Machine-learning estimates, not calculations

{"compound": "SmSI(0001) on Sm2O2Se(01-11)", "method": "ML-r²SCAN+rVV10", "ideal work of separation (W_sep) [J/m^2]": 0.24}
{"compound": "Cr3C(001) on TbZn(100)", "method": "ML-r²SCAN+rVV10", "ideal work of separation (W_sep) [J/m^2]": 4.03}